Machine-learning estimates for possibly hypothetical materials:

At the ML-DFT-HSE06 level, YNiSb [F4̄3m, no. 216] shows an optical index n of 3.91.